Q: What does ML-r2SCAN give for Mg2 Sc1 Zn3 [P4/mmm, No. 123]?
A: The ωp is 5.60 eV.

Task: estimate the ML-r2SCAN result for As2 Ca6 N1 O1 [P4/mmm, No. 123].
Answer: ωp 2.79 eV

Task: estimate the ML-r2SCAN, from the Fermi surface result for N5 Ti3 Zr3 [P63/mmc, No. 194].
Answer: mean intraband plasma frequency 3.03 eV

Task: estimate the ML-r2SCAN result for In1 N1 Sc2 Y1 [P4/mmm, No. 123].
Answer: ωp 2.97 eV

Task: estimate the ML-r2SCAN+rVV10 result for Bi2 La6 Sn1 Te3 [C2/m, No. 12].
Answer: ωp 3.24 eV

Q: What does ML-r2SCAN give for Pt2 Rh1 Sc3 [Cmmm, No. 65]?
A: The ωp is 6.27 eV.

Q: What does ML-r2SCAN+rVV10 give for La4 Pa1 Sb2 Te1 [C2/m, No. 12]?
A: The ωp is 2.15 eV.

Task: estimate the ML-r2SCAN result for Co1 Fe1 Hf4 [I4/mmm, No. 139].
Answer: ωp 3.39 eV

Task: estimate the ML-r2SCAN result for Al1 Nb2 Zn2 [Cmmm, No. 65].
Answer: ωp 3.87 eV

Q: What does ML-r2SCAN give for Na2 Pb1 Tc1 [R3m, No. 160]?
A: The ωp is 3.52 eV.

Q: What does ML-r2SCAN, from the Fermi surface give for Au1 Zn3 [P3m1, No. 156]?
A: The mean intraband plasma frequency is 7.59 eV.

Q: What does ML-r2SCAN give for Ga4 Mo1 [Im-3m, No. 229]?
A: The ωp is 1.51 eV.

Q: What does ML-r2SCAN+rVV10, from the Fermi surface give for Mg3 P4 W1 [P-3, No. 147]?
A: The mean intraband plasma frequency is 1.71 eV.

Q: What does ML-r2SCAN give for Cu2 Pt9 Sc1 [P4/mmm, No. 123]?
A: The ωp is 5.02 eV.

Q: What does ML-r2SCAN give for Ag3 Sb2 Si2 [C2/m, No. 12]?
A: The ωp is 3.70 eV.

Q: What does ML-r2SCAN+rVV10 give for Co2 Te3 V1 [P21/m, No. 11]?
A: The ωp is 1.42 eV.

Task: estimate the ML-r2SCAN result for P2 Rh5 Sc1 Y2 [P4/mbm, No. 127].
Answer: ωp 3.51 eV

Task: estimate the ML-r2SCAN result for Pd2 S3 Sn1 [P-3m1, No. 164].
Answer: ωp 2.84 eV

Task: estimate the ML-r2SCAN result for Ba2CuTaTe5 [Pm].
Answer: ωp 0.91 eV

Task: estimate the ML-r2SCAN, from the Fermi surface result for C7 Nb2 Sn3 Sr3 Y4 [P21/c, No. 14].
Answer: mean intraband plasma frequency 2.42 eV

Task: estimate the ML-r2SCAN result for Ag5 Al3 Mg2 [C2/m, No. 12].
Answer: ωp 6.03 eV

Task: estimate the ML-r2SCAN result for Ni1 Rh2 Y1 [R-3m, No. 166].
Answer: ωp 3.22 eV

Task: estimate the ML-r2SCAN result for Ca3 Mg2 Ni3 Zn1 [Amm2, No. 38].
Answer: ωp 3.75 eV

Q: What does ML-r2SCAN give for Pt3 Ru3 Ta2 [Pm, No. 6]?
A: The ωp is 3.78 eV.

Task: estimate the ML-r2SCAN result for Au6 Co1 Pd3 Y6 [P4/mmm, No. 123].
Answer: ωp 3.85 eV

Task: estimate the ML-r2SCAN result for HoPuPd2As2O2 [P4mm].
Answer: ωp 2.48 eV

Task: estimate the ML-r2SCAN result for Ir2 S1 Ta2 [Cmc21, No. 36].
Answer: ωp 2.86 eV

Task: estimate the ML-r2SCAN result for Au1 In1 Mg1 Pt1 [F-43m, No. 216].
Answer: ωp 8.19 eV

Task: estimate the ML-r2SCAN result for Co4 Si7 Ta4 [I4/mmm, No. 139].
Answer: ωp 2.35 eV

Task: estimate the ML-r2SCAN result for Au1 Ca1 In7 Sr1 [P-4m2, No. 115].
Answer: ωp 4.29 eV

Task: estimate the ML-r2SCAN result for Al2 Ba3 Cu15 Zn22 [P-3m1, No. 164].
Answer: ωp 4.06 eV

Task: estimate the ML-r2SCAN result for Ge1 Nb1 Ru1 Ti1 [I-4m2, No. 119].
Answer: ωp 2.82 eV